Calculated results with some random noise added

HfO2 (Pca21), C_O substitution paired with Sr on the Hf site / approximate HSE06 / ε(+1/0) above the valence band maximum 3.89 eV
α-Al2O3, Si_Al-H_i pair / approximate HSE06 / +2/0 charge-state transition energy above the VBM 4.93 eV